Estimates, from a fitted model

Columns: ML-estimated bulk modulus [GPa]; ML-estimated room-temperature thermal conductivity [W/(m K)]; ML-estimated Debye temperature Θ_D [K]; ML-estimated T_m [K]
NiPNb4 215 12 413 2036
Zn₀.₂₄₀₅Mg₀.₇₂₁₅Al₀.₀₉₈Si₀.₉₄O₂.₉₈₉ (Pnma) 139 3.7 705 1675
MnCoO₂ 158 6.5 468 1870
Cd₃In₁₆Na₂S₂₈ 66 2.1 242 1269
Al₀.₁Ga₁.₉O₃ 186 8 565 1885
Al₂TeS₄ 23.5 1.5 273 1115
SbS₂ 29.3 2.0 218 813
Si₂BiIr₁₃O₂₄ 260 7.1 375 1667
KSe 18.3 1.1 188 876
C₈Eu(TlN₂)₆ (Fd3̄m) 24.0 1.7 167 667
H₆N₅.₉O₀.₁S₅ 10.3 2.5 238 331
NbCoNi 216 20 427 1533
V₃NbFe₈ 202 12 467 1733
GdIr₅ 235 22 277 2523
SiRhW 260 10 386 2048
CoTe1.5045Se0.2655 82 9 265 1188